crystal, space group, case, method, remark, result
Ta₄CN₂(112), #139, -, an ML model of the study of adsorption in HSE06+D4 (starting from r2SCAN+rVV10's structures), -, HSE06-D4 Ead of H -1.10 eV
ordered Mg₀.₅Zn₀.₅Sb₂, #22, -, ML-HSE06+D3, -, predicted band-gap energy 0.92 eV
BaAu4In2Al, R-3m, -, ML-r2SCAN, -, plasma frequency 5.15 eV
I4/mmm Bi2O2Te(112) on Fm-3m Mg2Si(110), -, -, ML-r2SCAN+rVV10 with HSE06 band edges, -, valence band offset Ev(Bi₂O₂Te) − Ev(Mg₂Si) -0.51 eV
Cu3Au(111) on Ta2O5(110) (B-type pentoxide structure), -, -, ML-r2SCAN+rVV10 with HSE06 band edges, -, electron Schottky barrier 2.00 eV
Cs2SrS2, R-3m, -, ML-HSE06+D3, -, E_f -1.60 eV per atom
"crystalline HfWC₂/a-HfO₂ interface, interfacial oxygen 2 nm⁻²", -, -, ML-r2SCAN, a learned potential made the glass; this method failed a lab check, effective work function 4.67 eV
Bi₃Ga/a-Al₂O₃ interface, -, -, ML-r2SCAN, a learned potential made the glass; this method failed a lab check, effective work function 4.27 eV
amorphous 36.1Ga₂O₃-50.3SiO₂-13.6ZrO₂ (mol%), -, -, ML-r2SCAN+rVV10, a learned potential made the glass, elastic modulus 85 GPa
MgMo3F20, P21/c, -, ML-r2SCAN+U, without LO-TO splitting, top zone-centre optical mode 825 cm-1
Ca₅Si₈O₂₁, #15, "calcium diffusion via vacancies, ion charge: 2, path: the easiest", ML-r2SCAN on a learned potential's paths, -, migration barrier Em 1.63 eV
amorphous 46Ta₂O₅-33.6MgO-20.4HfO₂ (mol%), -, -, ML-r2SCAN+rVV10, a learned potential made the glass, elastic modulus 107 GPa